Machine-learning estimates for possibly hypothetical materials.

Calculations on ZrNi3 on β-Ga2O3(001) with ML-r²SCAN with HSE06 band edges (remark: this method failed a lab check) yield an n-type Schottky barrier height of 0.13 eV.
Calculations on amorphous 52Ta2O5·37.4SiO2·10.6Sc2O3 with ML-r²SCAN+rVV10 (remark: a learned potential made the glass) yield an E_form of -3.09 eV atom⁻¹.